Estimated by a model fitted to DFT

ML-r2SCAN+rVV10 predicts that Sc4C3(110) with a Ti2C(110) overlayer (remark: this method failed a lab check: work of separation) has a work of separation of 3.25 J/m².
ML-r2SCAN+rVV10 gives CaF2(110) with a ZnSe(110) overlayer a work of separation of 0.69 J/m².
ML-r2SCAN+rVV10 gives CuCrO2(1-102) with a LaOF(100) overlayer a work of separation of 1.04 J/m².
ML-r2SCAN+rVV10 predicts that Pm-3m MgPd(110) on I41/amd Sn(100) has a work of separation of 1.74 J/m².
ML-r2SCAN+rVV10 predicts that AlSb(111)A with a MgBe2N2(0001) overlayer has a work of separation of 0.6 J/m².
ML-r2SCAN+rVV10 gives P63/mmc MnAs(10-10) on Fd-3m TiW(111) [bcc (111)] a work of separation of 3.47 J/m².
ML-r2SCAN+rVV10 gives Fd-3m LaRh2(111) on Fd-3m LuIr2(111) a work of separation of 3.95 J/m².
ML-r2SCAN+rVV10 gives SnTe(100) with a Mo(111) overlayer (remark: this method failed a lab check: work of separation) a work of separation of 2.75 J/m².
ML-r2SCAN+rVV10 predicts that Cmcm Nb2B3(111) on Fm-3m KCl(100) (remark: this method failed a lab check: work of separation) has a work of separation of 0.63 J/m².
ML-r2SCAN+rVV10 predicts that FeNi3(111) with a ZrSi2(010) overlayer has a work of separation of 4.64 J/m².
ML-r2SCAN+rVV10 predicts that Ti2GaN(0001) with a Pt3Ge(101) overlayer has a work of separation of 5.24 J/m².
ML-r2SCAN+rVV10 predicts that Zr(0001) with a MoC(10-10) overlayer has a work of separation of 5.68 J/m².
ML-r2SCAN+rVV10 predicts that Fm-3m LaMg3(110) on P63/mmc Zn(0001) has a work of separation of 1.77 J/m².
ML-r2SCAN+rVV10 predicts that AgScO2(01-12) with a GaSe(0001) [P63/mmc] overlayer has a work of separation of 0.4 J/m².
ML-r2SCAN+rVV10 predicts that LiNbO2(0001) with a TlAgTe(001) overlayer has a work of separation of 0.57 J/m².
ML-r2SCAN+rVV10 gives Pm-3m TbZn(100) on Pm-3m ThRh3(111) a work of separation of 3.6 J/m².
ML-r2SCAN+rVV10 predicts that P21212 Pd7Se4(100) on Pm-3m CoAl(100) has a work of separation of 3.63 J/m².
ML-r2SCAN+rVV10 predicts that Co2Si(100) with a LaPb3(110) overlayer has a work of separation of 2.68 J/m².
ML-r2SCAN+rVV10 gives P63/mmc Ti(10-11) on P6/mmm NdGa2(10-11) a work of separation of 3.16 J/m².
ML-r2SCAN+rVV10 predicts that Imma BaAg2(011) on I41/amd Sn(100) has a work of separation of 1.14 J/m².
ML-r2SCAN+rVV10 predicts that PtS(110) with a MnAl(001) overlayer (remark: this method failed a lab check: work of separation) has a work of separation of 3.07 J/m².
ML-r2SCAN+rVV10 gives Mo2N(101) with a V(100) overlayer a work of separation of 5.1 J/m².
ML-r2SCAN+rVV10 predicts that YZn(100) with a Co2FeAl(100) overlayer has a work of separation of 3.62 J/m².
ML-r2SCAN+rVV10 gives the Li-terminated γ-LiAlO2-type LiAlO2(101)/CuAu(101) interface (remark: this method failed a lab check: a work of adhesion's change between two substrates) a work of separation of 0.55 J/m².